Fm-3m Al(100) on Pm-3m BaSnO3(100), fit 3 was studied in ML-r²SCAN+rVV10 with HSE06 band edges (remark: this method failed a lab check), where its electron barrier height equals -0.69 eV.